Machine-learning estimates, not calculations

| compound | method | work of separation [J/m²] |
|---|---|---|
| Cmcm LaRh(010) on Pm-3m ZrRh3(111) | ML-estimated r2SCAN+rVV10 | 2.83 |
| tetragonal YSi₂(101)/hexagonal Tc(0001) | ML-estimated r2SCAN+rVV10 | 3.8 |